Surrogate-model predictions

compound; method; remark; ideal work of separation [J m-2]
Zr3Al3C5(0001) [P63/mmc]/Co2FeAl(111) [Fm-3m] interface; estimated r²SCAN+rVV10; -; 3.19
Bi2Ir2O7(100) [Fd-3m]/Ga2O3(01-12) [R-3c] interface; estimated r²SCAN+rVV10; this method failed a lab check: work of separation; 1.3